Machine-learning estimates, not calculations

NbRh3(100)/Ba3TiS5(001) interface / ML-r²SCAN+rVV10 (remark: this method failed a lab check: work of separation) / work of separation 1.57 J m⁻²
HfO2(−111) (baddeleyite structure)–Li(110) interface / ML-r²SCAN+rVV10 (remark: this method failed a lab check: a work of adhesion's change between two substrates) / work of separation 1.27 J m⁻²